Calculated results with some random noise added

According to approximate r²SCAN, Mo migration by the interstitial mechanism in ZnSe (F-43m) (zinc-blende, charge +3, unpaired electrons: 3) has an Em (3D) of 1.39 eV.
At the approximate r²SCAN level, oxygen-vacancy-assisted migration of oxygen-site sulfur in Y₂O₃ (Ia3̄) (bixbyite, neutral) (remark: At the highest saddle the closed shell isn't the lowest electronic state) shows an Em (3D) of 2.28 eV.
According to approximate HSE06, the (Y(Hf) + Hᵢ) complex in ZrHfO₄ (Pc) (modeled as an ordered alloy) has a binding energy of the complex (energy released on pairing) for (Y(Hf)–Hᵢ)′′ from Y(Hf)′ + Hᵢ′ of 0.7 eV.
According to approximate HSE06, the (Sc(Ga) + V(Ga)) complex in GaN (remark: Sc_Ga–v_Ga can rearrange into a lower defect) has a binding energy of the complex (energy released on pairing) for (Sc(Ga)–V(Ga))′′′ from Sc(Ga)× + V(Ga)′′′ of 0.52 eV.